Estimates, from a fitted model

It is known that tetragonal PtC2N2 (I-42d, #122) has an ML-estimated out-of-plane lattice constant of 10.0 Å.
Cu3SiS4 is associated with an ML-estimated thermal conductivity k of 1.9 W/(m K).
The ML-estimated heat of formation of CoGaRu2 lies near -0.13 eV/atom.
Hi all, just a reminder that the ML-estimated optical dielectric constant of AlB2N3 is 4.65.
// Tm0.01TePb0.99: ML-estimated electron effective mass is 0.037 m₀
At room temperature, tetragonal La3Sn4P (I4/mcm, #140) has an ML-estimated a-axis lattice constant of 6.95 Å.
entry: CaBa2As2 | ML-estimated Debye temperature Θ_D | 209 K
The room-temperature ML-estimated thermal conductivity for SmS0.06O0.94 is approximately 17.3 W/mK.